Task: estimate the ML-HSE06 + spin-orbit coupling result for the GaSb/AlAs₁₋ₓPₓ (x = 0.875) heterojunction on InP(001) (remark: this method failed a lab check).
Answer: CBM of AlAs₀.₁₂₅P₀.₈₇₅ relative to GaSb -0.6 eV

Task: estimate the ML-HSE06 + spin-orbit coupling result for the AlₓGa₁₋ₓAs (x = 0.3125)/AlAs₁₋ₓPₓ (x = 0.6875) heterojunction on GaAs(001) (remark: this method failed a lab check).
Answer: CBM of AlAs₀.₃₁₂₅P₀.₆₈₇₅ relative to Al₀.₃₁₂₅Ga₀.₆₈₇₅As -0.5 eV

Task: estimate the ML-HSE06 + spin-orbit coupling result for the InₓGa₁₋ₓP (x = 0.4375)/Cd₀.₈₇₅Mg₀.₁₂₅S₀.₈₁₂₅Te₀.₁₈₇₅ heterojunction on GaAs(001) (remark: this method failed a lab check).
Answer: CBM of Cd₀.₈₇₅Mg₀.₁₂₅S₀.₈₁₂₅Te₀.₁₈₇₅ relative to In₀.₄₃₇₅Ga₀.₅₆₂₅P -0.6 eV

Q: What does ML-HSE06 + spin-orbit coupling give for the ZnₓMg₁₋ₓS (x = 0.625)/GaAs₁₋ₓPₓ (x = 0.4375) heterojunction on GaAs(001) (remark: this method failed a lab check)?
A: The CBM of GaAs₀.₅₆₂₅P₀.₄₃₇₅ relative to Zn₀.₆₂₅Mg₀.₃₇₅S is 0.0 eV.

Task: estimate the ML-HSE06 + spin-orbit coupling result for Zn0.875Mg0.125Te/In0.1875Ga0.8125As on InP(001) (remark: this method failed a lab check).
Answer: CBM of In₀.₁₈₇₅Ga₀.₈₁₂₅As relative to Zn₀.₈₇₅Mg₀.₁₂₅Te -1.3 eV

Task: estimate the ML-HSE06 + spin-orbit coupling result for In0.5Ga0.5As/In0.25Al0.75As0.5625Sb0.4375 on GaAs(001) (remark: this method failed a lab check).
Answer: CBM of In₀.₂₅Al₀.₇₅As₀.₅₆₂₅Sb₀.₄₃₇₅ relative to In₀.₅Ga₀.₅As 0.5 eV

Task: estimate the ML-HSE06 + spin-orbit coupling result for InAs0.375P0.625/In0.8125Al0.1875As0.875Sb0.125 on InP(001) (remark: this method failed a lab check).
Answer: CBM of In₀.₈₁₂₅Al₀.₁₈₇₅As₀.₈₇₅Sb₀.₁₂₅ relative to InAs₀.₃₇₅P₀.₆₂₅ 0.0 eV

Task: estimate the ML-HSE06 + spin-orbit coupling result for the In₀.₃₇₅Al₀.₁₈₇₅Ga₀.₄₃₇₅As₀.₅₆₂₅Sb₀.₄₃₇₅/GaAs₁₋ₓSbₓ (x = 0.75) heterojunction on InAs(001) (remark: this method failed a lab check).
Answer: CBM of GaAs₀.₂₅Sb₀.₇₅ relative to In₀.₃₇₅Al₀.₁₈₇₅Ga₀.₄₃₇₅As₀.₅₆₂₅Sb₀.₄₃₇₅ 0.1 eV